Crystal & Space group & Method & Static k value \\
\hline
Sr3Al2Zn3WO15 & P-3m1 & ML-r²SCAN & 16.9 \\
La2W3O12 & P-1 & ML-r²SCAN & 13.9 \\
CaAlH5 & P21/c & ML-r²SCAN & 11.7 \\
BaPtO3 & Pm-3m & ML-r²SCAN & 32.3 \\
CuSe3Br & Pnnm & ML-r2SCAN+D4 & 9.7 \\
HgBeSe2 & I-42d & ML-r2SCAN and r2SCAN+rVV10 & 14.4 \\
SrScTi4N7 & P63mc & ML-r²SCAN & 89 \\
La2CuB4O10 & P21/c & ML-r2SCAN and HSE06 & 12.1 \\